Estimates from a network trained on simulations:

Task: estimate the ML-r2SCAN+rVV10 with HSE06 band edges result for P63/mmc MoSe2(0001) on P63mc AlN(10-10), fit 4.
Answer: valence band lineup (MoSe2 measured from AlN) 1.28 eV

Q: What does ML-r2SCAN+rVV10 with HSE06 band edges give for a 4H-CdBr2(0001) [4H polytype]/tetragonal Sm2O2Te(103) junction (remark: 4f levels left out)?
A: The valence band lineup (CdBr2 measured from Sm2O2Te) is -3.62 eV.

Task: estimate the ML-r2SCAN+rVV10 with HSE06 band edges result for an orthorhombic Mg2SiO4(101)/cubic BAs(110) junction.
Answer: valence band lineup (Mg2SiO4 measured from BAs) -3.04 eV

Q: What does ML-r2SCAN+rVV10 with HSE06 band edges give for a rhombohedral BiAlO3(11-20)/β-BaCu4S3(010) junction?
A: The valence band lineup (BiAlO3 measured from BaCu4S3) is -2.71 eV.

Task: estimate the ML-r2SCAN+rVV10 with HSE06 band edges result for a tetragonal BaSrTi2O6(110) [perovskite (100)]/hexagonal SrCuAs(10-12) junction.
Answer: valence band lineup (BaSrTi2O6 measured from SrCuAs) -3.53 eV

Task: estimate the ML-r2SCAN+rVV10 with HSE06 band edges result for a TiO2(100) (P4_2/mnm)/rhombohedral LiNbO3(11-20) junction.
Answer: valence band lineup (TiO2 measured from LiNbO3) 1.06 eV

Q: What does ML-r2SCAN+rVV10 with HSE06 band edges give for a cubic MgS(100)/α-SrTa2O6(001) junction?
A: The valence band lineup (MgS measured from SrTa2O6) is 2.28 eV.

Task: estimate the ML-r2SCAN+rVV10 with HSE06 band edges result for a cubic MgS(100)/cubic InP(110) junction, lattice match 2.
Answer: valence band lineup (MgS measured from InP) -0.96 eV

Q: What does ML-r2SCAN+rVV10 with HSE06 band edges give for an orthorhombic Rh2O3(100)/orthorhombic InGaN2(100) [wurtzite (11-20)] junction?
A: The valence band lineup (Rh2O3 measured from InGaN2) is -0.03 eV.

Task: estimate the ML-r2SCAN+rVV10 with HSE06 band edges result for a tetragonal Cu2ZnGeS4(001)/trigonal SiO2(10-10) junction.
Answer: valence band lineup (Cu2ZnGeS4 measured from SiO2) 3.27 eV

Task: estimate the ML-r2SCAN+rVV10 with HSE06 band edges result for a cubic KCl(100)/rhombohedral La4Ti3O12(10-14) junction.
Answer: valence band lineup (KCl measured from La4Ti3O12) -1.31 eV

Q: What does ML-r2SCAN+rVV10 with HSE06 band edges give for a M'-GdTaO4(010)/rhombohedral InBO3(10-11) junction (remark: 4f levels left out)?
A: The valence band lineup (GdTaO4 measured from InBO3) is -0.36 eV.